Machine-learning estimates, not calculations

{"formula": "rhombohedral ZnPtF6 (01-12) on cubic zinc sulfide (110)", "xc": "ML-r2SCAN+rVV10", "work of interfacial separation [J m⁻²]": 0.57}
{"formula": "orthorhombic Nb3B4 (101) on cubic trivanadium silicide (110)", "xc": "ML-r2SCAN+rVV10", "work of interfacial separation [J m⁻²]": 5.48}